# Estimates from a network trained on simulations for materials that may not exist

[ML-DD-RSH-CAM] tetragonal CdGaAlSnP4 in I-4, point defect Mg_Ga (remark: further charges may be stable): acceptor ionization energy (0/−1) = 0.03 eV
[ML-r²SCAN with HSE06 band edges] orthorhombic CaY2O4 in Cmcm, point defect V_O (remark: further charges may be stable): acceptor ionization energy (0/−1) = 4.81 eV